Q: What does ML-r2SCAN meta-GGA give for Sc$_{3}$FeIn$_{3}$Sn$_{2}$ in P-62m, no. 189?
A: The highest plasma frequency is 1.32 eV.

Task: estimate the ML-r2SCAN meta-GGA result for Mn$_{2}$VIn in P4/mmm, no. 123.
Answer: highest plasma frequency 4.26 eV

Task: estimate the ML-r2SCAN meta-GGA result for Ba$_{2}$GeN$_{2}$ in P4$_{2}$/mbc, no. 135.
Answer: highest plasma frequency 1.26 eV

Q: What does ML-r2SCAN meta-GGA give for SrCa$_{2}$Pd$_{2}$Pt$_{7}$ in R-3m, no. 166?
A: The highest plasma frequency is 4.17 eV.

Q: What does ML-r²SCAN+rVV10 give for La$_{6}$As$_{2}$P$_{3}$Se in C2/m, no. 12?
A: The highest plasma frequency is 2.91 eV.

Q: What does ML-r2SCAN meta-GGA give for Y$_{3}$InC$_{3}$ in Cmcm, no. 63?
A: The highest plasma frequency is 3.22 eV.

Q: What does ML-r2SCAN meta-GGA give for Ac$_{3}$Al$_{3}$GaFe$_{9}$O$_{4}$ in R-3m, no. 166?
A: The highest plasma frequency is 1.90 eV.

Task: estimate the ML-r2SCAN meta-GGA result for BaAl in P6$_{3}$/mmc, no. 194.
Answer: highest plasma frequency 1.56 eV

Task: estimate the ML-r2SCAN meta-GGA result for Tm$_{3}$Cu$_{4}$Ge$_{4}$ in R3m, no. 160.
Answer: highest plasma frequency 3.79 eV

Task: estimate the ML-r2SCAN meta-GGA result for Pd$_{6}$Ag$_{5}$Bi in Immm, no. 71.
Answer: highest plasma frequency 5.32 eV

Q: What does ML-r²SCAN+rVV10 give for Ti$_{2}$Si$_{3}$Te$_{6}$S$_{9}$ in Pmm2, no. 25?
A: The highest plasma frequency is 3.20 eV.

Task: estimate the ML-r2SCAN meta-GGA result for Zr$_{2}$Ta$_{9}$TiB$_{8}$Pd$_{16}$ in P1, no. 1.
Answer: highest plasma frequency 3.08 eV